Surrogate-model predictions

Task: estimate the ML-r²SCAN+rVV10 result for GeTe (110) (Fm-3m) with a LuNiSb (100) (F-43m) overlayer.
Answer: W_sep 1.5 J/m²

Q: What does ML-r²SCAN+rVV10 give for Pb (100) (Fm-3m) with a Ti3O (0001) (P-31c) overlayer?
A: The W_sep is 2.3 J/m².